formula & space group & theory & remark & result \\
\hline
Ba2Ag4Ge3Sn & P4/mmm & ML-r²SCAN & - & unscreened plasma frequency 4.57 eV \\
amorphous Si-La-O-N (cation ratio Si:La = 77:23, N/(N+O) = 0.22) & - & an ML model of a learned potential & - & ρ 3.52 g/cm³ \\
SrO(HPO4)·4H2O & P-1 & ML-HSE & - & estimated band-gap energy 6.96 eV \\
Pt (111)/PbWO4 (001) & - & ML-r²SCAN+rVV10 with HSE06 band edges & - & n-type Schottky barrier 2.17 eV \\
MnInHfF7 & Cmcm & ML-r²SCAN+U & - & K_0 59 GPa \\
YTe contact on β-Ga2O3 (-201) & - & ML-r²SCAN & - & specific interfacial energy -3.56 J m-2 \\
Cs2K2Na2Hg3Sb4 & P42/mbc & ML-HSE & - & estimated band-gap energy 0.74 eV \\
amorphous Y42Si42Ti16 oxide & - & ML-r²SCAN & a learned potential made the glass & energy of formation -3.33 eV per atom \\
ordered In0.2Ga0.8Sb (512) & Imm2 & ML-r²SCAN & - & surface energy γ 0.53 J m-2 \\
Pd6CoSn2 & Fm-3m & ML-r²SCAN & - & unscreened plasma frequency 3.60 eV \\
Cr3ReO8 & Cmmm & ML-r²SCAN+U & without LO-TO splitting & highest optical phonon frequency at Γ 817 cm-1 \\
Fe2Ga (10-10) & P-62m & ML-GGA-PBEsol & - & work function 4.66 eV \\